Surrogate-model predictions for possibly hypothetical materials (not calculations).

We ran ML-r2SCAN on LaMgRu$_{2}$Rh$_{3}$O$_{12}$ (P-1, No. 2) and found that its r2SCAN-BTE orientationally averaged lattice thermal conductivity at 300 K in the isotopically pure limit is 8 W/mK.